Surrogate-model predictions

| formula | space group | system | theory | remark | result |
|---|---|---|---|---|---|
| 4H-SiC | - | In incorporated on the C sublattice paired with a H interstitial defect | estimated HSE | - | binding energy (positive if they attract) (between neutral defects) 2.48 eV |
| bixbyite Y$_2$O$_3$ | - | Al incorporated on the Y sublattice paired with Ti incorporated on the Y sublattice | estimated HSE | shallow levels aren't counted | transition level above valence band (0/-1) 4.96 eV |
| rutile SnO$_2$ | P4$_2$/mnm, No. 136 | Fe hopping between interstitial positions, triply positive | ML-r²SCAN | - | migration barrier 0.53 eV |
| zincblende GaAs | - | Y incorporated on the Ga sublattice paired with the Ga vacancy | ML-estimated HSE | shallow levels aren't counted | transition level above valence band (0/-1) 0.24 eV |
| α-BeO | - | native Be interstitial paired with a Co interstitial defect | ML-HSE | - | binding energy (positive if they attract) (Be_i(0) + Co_i(-1) → Be_i–Co_i(-1)) 2.42 eV |
| wurtzite GaN | - | Si incorporated on the Ga sublattice paired with the N vacancy | ML-HSE | - | binding energy (positive if they attract) (Si_Ga(+1) + v_N(-1) → Si_Ga–v_N(0)) 0.29 eV |
| cubic CdTe | - | Ga incorporated on the Cd sublattice paired with Ti incorporated on the Cd sublattice | ML-estimated HSE | shallow levels aren't counted | transition level above valence band (+3/+2) 0.56 eV |
| AlN | P63mc | Ti migration by the interstitial mechanism, wurtzite, charge +4 | surrogate r²SCAN | - | migration barrier 2.06 eV |
| ZnTe | F-43m | Al migration by the interstitial mechanism, zinc-blende, charge -1 | surrogate r²SCAN | - | migration barrier 0.89 eV |
| diamond-cubic Ge | - | Br-vacancy complex | ML-predicted HSE | - | binding energy (positive if they attract) (Br_Ge(+2) + v_Ge(-1) → Br_Ge–v_Ge(+1)) 2.85 eV |
| α-quartz SiO2 | P3221 | As on Si's site next to B on Si's site | ML-estimated HSE | shallow levels aren't counted | transition level above valence band (+1/0) 0.73 eV |
| α-quartz GeO2 | P3121 | In on Ge's site next to Mn on Ge's site | ML-HSE | - | binding energy (positive if they attract) (In_Ge(-1) + Mn_Ge(-1) → In_Ge–Mn_Ge(-2)) -0.69 eV |